Machine-learning estimates, not calculations

α-quartz SiO2, Re substituting for Si and Zn at a site normally held by Si side by side / ML-estimated HSE06 / binding energy for all-neutral constituents: 5.34 eV
α-GaN, F at a N site next to an extra, interstitial Cr atom / estimated HSE06 / pair binding energy for a Fermi level at the conduction band's bottom: 1.14 eV
CuAu-type InGaAs2, single Be atom replacing Ga with the F_As substitutional defect as its nearest neighbour, an ordered alloy / ML-predicted HSE06 / binding energy (positive if they attract) (between neutral defects): 1.41 eV
diamond cubic Si, vanadium interstitial defect next to a substitutional Zn dopant / ML-HSE06 / Eb for neutral defects (isolated defects minus complex): 2.62 eV
zinc-blende GaAs, Nb_Ga-Te_As pair / ML-predicted HSE06 / binding energy for Nb_Ga(0) + Te_As(+1) → Nb_Ga–Te_As(+1): 0.32 eV
crystalline InGaZnO4, with Ga and Zn ordered in rows, N_O-Zn_Ga pair / ML-estimated HSE06 / binding energy (positive if they attract) (between neutral defects): 0.55 eV
HfO2 [Pca21], Re on the Hf sublattice and the La_Hf substitutional defect side by side / estimated HSE06 / stabilization energy of the pair in La_Hf(-1) + Re_Hf(0) → La_Hf–Re_Hf(-1): 0.21 eV
monoclinic ZrO2 [P21/c], nearest-neighbor pair of substitutional Ta on the Zr sublattice and an In atom occupying a Zr site / surrogate HSE06 / binding energy (attraction positive) for In_Zr(0) + Ta_Zr(+1) → In_Zr–Ta_Zr(+1): 0.09 eV
zinc-blende GaSb, substitutional S on the Sb site directly beside S on the Sb sublattice / ML-predicted HSE06 / binding energy (positive if they attract) (Fermi level at the valence band's top): -0.05 eV
cubic Sc2O3 [Ia-3], complex of lithium on the scandium site and a vacancy on the scandium site / ML-estimated HSE06 / energy gain upon Li_Sc(-2) + v_Sc(-3) → Li_Sc–v_Sc(-5): -1.29 eV
β-Ga2O3 [C2/m], Se substituting for O paired with the Li_Ga substitutional defect at nearest-neighbour distance / ML-predicted HSE06 / binding energy (positive if they attract) (Fermi level at mid-gap): 1.46 eV
sphalerite (ZnS), Br on S's site next to Ge on Zn's site / ML-predicted HSE06 / charge-neutral pair binding energy: 0.71 eV
hexagonal La2O3 [P-3m1], Ba on La's site next to Fe on La's site / ML-estimated HSE06 / fixed-charge binding energy (q = -1): 0.22 eV
diamond, N_C-Cu_i complex / ML-HSE06 / fixed-charge binding energy (q = +1): 1.45 eV
HfZrO4 [Pc], Zn atom occupying a Hf site paired with a missing Zr atom, an ordered alloy / ML-HSE06 / binding energy when E_F lies at mid-gap: -0.77 eV
alpha-Al2O3 [R-3c], extra, interstitial C atom beside La in place of one Al atom / ML-estimated HSE06 / binding energy (positive if they attract) (La_Al(0) + C_i(0) → La_Al–C_i(0)): 0.54 eV
CaF2 [Fm-3m], Zn replacing a Ca atom beside Ge at a Ca site / ML-predicted HSE06 / pair binding energy at total charge +3: -0.11 eV
beta-Si3N4 [P63/m], Ga occupying one Si site next to the S-on-N substitution / ML-predicted HSE06 / energy lowering upon pairing, Ga_Si(-1) + S_N(-1) → Ga_Si–S_N(-2): -0.11 eV
3C-SiC [F-43m], As on Si's site next to interstitial N / ML-HSE06 / binding energy of the complex formed via As_Si(+1) + N_i(+1) → As_Si–N_i(+2): -0.58 eV
cuprite (Cu2O), Hf on Cu's site next to Zr on Cu's site / ML-predicted HSE06 / E_B (neutral): 0.87 eV
ZB InP, Sb at a site normally held by In directly beside B occupying one In site / ML-HSE06 / binding energy with the Fermi level at the conduction band's bottom: 0.08 eV
zircon-type HfSiO4, Ag on Hf's site next to interstitial Na / ML-estimated HSE06 / binding energy associated with Ag_Hf(0) + Na_i(+1) → Ag_Hf–Na_i(+1): 0.74 eV
zinc-blende GaP, F on P's site next to S on P's site / surrogate HSE06 / binding energy of the +1 complex: 0.57 eV
rutile TiO2, complex of N at a site normally held by O and the Zr-on-Ti substitution at nearest-neighbour separation / ML-predicted HSE06 / charge-conserving binding energy for N_O(+7) + Zr_Ti(0) → N_O–Zr_Ti(+7): -0.13 eV